Estimated by a model fitted to DFT

{"formula": "monoclinic hafnium zirconate (HfZrO₄)", "sg": "#7", "case": "pair made of O-site S and Hf-site P, compositionally ordered alloy", "xc": "ML-estimated DFT-HSE06", "remark": "shallow levels aren't counted", "trap level Et − Ev (5+/7+) [eV]": 0.86}
{"formula": "alpha-quartz SiO2", "sg": "P3221", "case": "Fe on Si's site next to interstitial O", "xc": "ML-DFT-HSE06", "remark": "shallow levels aren't counted", "trap level Et − Ev (−/0) [eV]": 3.12}
{"formula": "α-aluminum(III) oxide", "sg": "#167", "case": "pair made of Al-site Sc and O-site F", "xc": "ML-predicted DFT-HSE06", "remark": "shallow levels aren't counted", "trap level Et − Ev (−/+) [eV]": 6.97}
{"formula": "InGaZnO4", "sg": "P2/m", "case": "Re on Zn's site next to Sn on Ga's site, an ordered alloy", "xc": "ML-estimated DFT-HSE06", "remark": "shallow levels aren't counted", "trap level Et − Ev (3+/4+) [eV]": 1.41}
{"formula": "4H-carborundum", "sg": "#186", "case": "pair made of a Cu interstitial and a C self-interstitial", "xc": "ML-predicted DFT-HSE06", "remark": "shallow levels aren't counted", "trap level Et − Ev (−/0) [eV]": 2.07}
{"formula": "tetragonal rutile tin(IV) oxide", "case": "pair made of a Cu interstitial and O-site N", "xc": "surrogate DFT-HSE06", "remark": "shallow levels aren't counted", "trap level Et − Ev (0/+) [eV]": 2.06}
{"formula": "orthorhombic hafnium(IV) oxide (HfO₂)", "sg": "#29", "case": "pair made of Hf-site Si and Hf-site Ca", "xc": "ML-estimated DFT-HSE06", "remark": "shallow levels aren't counted", "trap level Et − Ev (2−/0) [eV]": 1.56}
{"formula": "rhombohedral LaAlO3", "sg": "R-3c", "case": "Cu on Al's site next to a vacancy of Al", "xc": "ML-predicted DFT-HSE06", "remark": "shallow levels aren't counted", "trap level Et − Ev (+/2+) [eV]": 0.33}
{"formula": "elemental silicon-I", "case": "pair made of substitutional Pt and substitutional Be", "xc": "ML-DFT-HSE06", "remark": "shallow levels aren't counted", "trap level Et − Ev (2−/−) [eV]": 1.06}
{"formula": "MgO", "sg": "Fm-3m", "case": "vacancy of O next to interstitial K", "xc": "ML-DFT-HSE06", "remark": "shallow levels aren't counted", "trap level Et − Ev (0/+) [eV]": 6.4}
{"formula": "2H-aluminium nitride", "case": "pair made of a H interstitial and a Co interstitial", "xc": "ML-estimated DFT-HSE06", "remark": "shallow levels aren't counted", "trap level Et − Ev (0/2+) [eV]": 2.63}
{"formula": "cubic boron monoarsenide", "sg": "#216", "case": "pair made of As-site Si and As-site F", "xc": "estimated DFT-HSE06", "remark": "shallow levels aren't counted", "trap level Et − Ev (−/0) [eV]": 1.18}
{"formula": "monoclinic gallium sesquioxide", "case": "pair made of a vanadium interstitial and O-site C", "xc": "ML-predicted DFT-HSE06", "remark": "shallow levels aren't counted", "trap level Et − Ev (+/2+) [eV]": 2.12}
{"formula": "sinoite (disilicon dinitride oxide)", "case": "pair made of a missing N atom and Si-site Cd", "xc": "ML-DFT-HSE06", "remark": "shallow levels aren't counted", "trap level Et − Ev (3−/2−) [eV]": 5.66}
{"formula": "hexagonal boron nitride", "case": "pair made of B-site Sc and B-site K", "xc": "ML-DFT-HSE06", "remark": "shallow levels aren't counted", "trap level Et − Ev (2−/−) [eV]": 3.11}
{"formula": "tetragonal strontium titanium trioxide", "sg": "#140", "case": "pair made of O-site N and Sr-site Mn", "xc": "estimated DFT-HSE06", "remark": "shallow levels aren't counted", "trap level Et − Ev (−/2+) [eV]": 1.78}
{"formula": "alpha-beryllium monoxide", "case": "pair made of a N interstitial and O-site Cl", "xc": "ML-estimated DFT-HSE06", "remark": "shallow levels aren't counted", "trap level Et − Ev (+/2+) [eV]": 2.01}
{"formula": "beta-trisilicon tetranitride", "case": "pair made of Si-site Zr and Si-site Nb", "xc": "ML-estimated DFT-HSE06", "remark": "shallow levels aren't counted", "trap level Et − Ev (0/+) [eV]": 3}
{"formula": "cubic diamond (carbon)", "case": "pair made of a Li interstitial and a Fe interstitial", "xc": "ML-estimated DFT-HSE06", "remark": "shallow levels aren't counted", "trap level Et − Ev (−/0) [eV]": 4.75}
{"formula": "diamond-cubic Ge", "sg": "Fd-3m", "case": "Zn on Ge's site next to interstitial O", "xc": "estimated DFT-HSE06", "remark": "shallow levels aren't counted", "trap level Et − Ev (−/0) [eV]": 0.08}
{"formula": "bixbyite In2O3", "sg": "Ia-3", "case": "Ge on In's site next to S on O's site", "xc": "surrogate DFT-HSE06", "remark": "shallow levels aren't counted", "trap level Et − Ev (3+/5+) [eV]": 0.57}
{"formula": "alpha-gallium mononitride", "case": "pair made of a Cl interstitial and Ga-site Be", "xc": "surrogate DFT-HSE06", "remark": "shallow levels aren't counted", "trap level Et − Ev (−/0) [eV]": 3.03}
{"formula": "CaF2", "sg": "Fm-3m", "case": "Zn on Ca's site next to interstitial K", "xc": "ML-estimated DFT-HSE06", "remark": "shallow levels aren't counted", "trap level Et − Ev (−/+) [eV]": 7.53}
{"formula": "zinc-blende AlAs", "sg": "F-43m", "case": "N on As's site next to interstitial H", "xc": "ML-DFT-HSE06", "remark": "shallow levels aren't counted", "trap level Et − Ev (−/+) [eV]": 1.15}